Estimates, from a fitted model

For each compound: ML-estimated refractive index; ML-estimated atomic volume Ω [Å³ per atom]
N2H8TeCl4.8Br1.2 1.84, 16.2
Ca3Ga2Sn3O12 [Ia-3d, cubic] 1.89, 12.4
SrZr3Pr2O10 2.07, 14.0
Al0.06P0.94O2 1.60, 13.6
BaTeO5H2 1.74, 12.8
Ni0.97Mg0.014Fe0.004Zn0.006Ca0.006CO3 1.86, 9.1
Cs0.4K1.6PtBr6 2.02, 32
LiCo1.27Mn0.73O4 [Fd-3m, cubic] 2.41, 9.4
MgW6O13 2.67, 11.2
Ca3Al2Li12O12 1.69, 9.9
Zn0.986Te0.755Sb0.0233Pr0.2357 3.67, 26
AgBe4SbO7 1.85, 9.4
NiFe1.5Al0.5O4 2.29, 10.0
Ba3AlBrO4 [Pnma, orthorhombic] 1.87, 19.8
Mg7Ti3O12F2 1.92, 10.4
BiS0.3Se0.7I 3.53, 31